Approximate values from a learned model for known or invented materials (not calculations):

an ML model of a dielectric-dependent hybrid with spin–orbit coupling predicts that the interface of La₀.₅Bi₀.₅ScO₃ with AgTaO₃, (001) orientation, at the in-plane lattice constant of CaZr₀.₅Ge₀.₅O₃ (remark: this method failed a lab check) has a conduction-band offset (second layer minus the first layer) of -0.8 eV. ML-r2SCAN predicts that Ba1 Ni2 Te3 (P-3m1, #164) has a bulk elastic modulus of 43 GPa.